Estimates, from a fitted model

Columns: ML-estimated rigidity modulus [GPa]; ML-estimated thermal conductivity [W/(cm K)]; ML-estimated Debye temperature [kelvin]
Ba0.42Cu4Sb9.4Sn2.6 | 26.2 0.055 210
Ti2BSe | 95 0.245 530
PtSe0.95O0.05 | 28.6 0.054 190
Cu2Al0.06Ge0.94Se3 | 22.6 0.0155 240
Rb0.95Cs0.05N3 | 9.7 0.0150 220
TlTb3Si | 47.1 0.0143 250
La0.95Ce0.05Br3 | 13.3 0.0084 180
Gd3Si4Sn4 | 35.9 0.179 260